Neural-network predictions (not simulated directly):

Crystal  Symmetry  Functional  Remark  Result
CaSnO3/AgTaxNb1−xO3 (x = 0.5) on LaScO3(001)  -  an ML model of a dielectric-dependent hybrid+SOC  this method failed a lab check  conduction-band offset (second layer minus the first layer) -0.54 eV
Fe3MoRh9Ta3V5  Cm, No. 8  ML-DFT-r2SCAN  -  enthalpy of formation -0.36 eV/atom